All results below come from a machine-learned surrogate that estimates what the named method would give; none is a calculation or measurement. Some random noise has been added.

With the estimated DFT (r2SCAN) functional, the relaxed work of separation for Ta (110) in contact with BaO-terminated BaTiO₃ (001) across an interface containing 6.3e14 atoms/cm² of F (remark: not checked against measurements) works out to 0.8 J/m2.
Within the estimated hybrid DFT (HSE06) approximation, the attachment energy (one extra neutral interstitial joining a neutral cluster, positive if bound) for an interstitial Ru atom held at a monovacancy with one Si substituted in its first shell in diamond-cubic germanium (Fd-3m) takes the value about 4.4 eV.
With the estimated r2SCAN+rVV10 functional, the interfacial work of separation for ReB₂ (112̄0) coated with Sn (100), with N at a dose of 1.3e15 cm^-2 at the boundary (remark: this method has passed no lab check, and failed one on pairs that react) works out to about 1.3 J/m2.
Density functional theory with estimated hybrid DFT (HSE06) puts the pairing energy (neutral defects, positive means attraction) for a defect pair of interstitial sulfur and a sodium substitutional in diamond-cubic germanium at about 2.0 eV.
Density functional theory with estimated hybrid DFT (HSE06) puts the binding energy (positive if they attract) (between neutral defects) for the vacancy–Mn complex (V_{C}–Mn_{i}) in zinc-blende carborundum at 4.35 eV.
Estimated DFT (r2SCAN) predicts the segregation energy per atom (most stable interface position minus a position inside the semiconductor) for Sb at a site normally held by Si at the interface between Y₅Ge₃ and Si (001) (remark: an idealized interface) to be -1.0 eV.
Estimated DFT (r2SCAN) puts the dopant segregation energy (best interface site relative to the semiconductor interior, negative if the interface is preferred) for the P_Si substitutional defect placed at the Pd₃Pb (relaxed from COD 1538795)-on-SiGe (001) interface (remark: an idealized interface) at about -0.73 eV.
Density functional theory with estimated DFT (r2SCAN) puts the relaxed adhesion energy (work per area to split the interface, minimized over which surface keeps the impurity) for a film of Ga (010) on CoSi (001) with 6.3e14 atoms/cm² of Zr at the interface (remark: not checked against measurements) at 2.72 J/m2.
Going by estimated DFT (r2SCAN), the film-substrate work of separation (including relaxation, with the impurity remaining on the surface where it is more stable) for B-terminated ZrB₂ (0001) covered first with O at 0.17 monolayer coverage and then with Cu (111) (remark: not checked against measurements) should be 2.35 J/m2.
Note on Co on Ge's site next to interstitial Co in zinc-blende SiGe (F-43m, an ordered alloy): E$_{b}$ (isolated defects minus complex) for neutral defects with estimated hybrid DFT (HSE06) is about 1.76 eV.
For interstitial H bound to the vacancy-dopant cluster SbV in diamond cubic Si (Fd-3m, no. 227), the estimated hybrid DFT (HSE06) trap binding energy (last interstitial only, all species neutral, positive if trapped) is 2.6 eV.
Question: For a Cl–Ge defect pair (Cl_O–Ge_Sn) in rutile SnO2, what is the pairing energy for neutral defects (> 0 is attractive) in estimated hybrid DFT (HSE06)? Answer: 1.6 eV.
